According to ML-r2SCAN, BaSc$_8$Sn$_2$In$_8$ (space group Cmcm) has a volumetric mass density of 5.9 g/cc.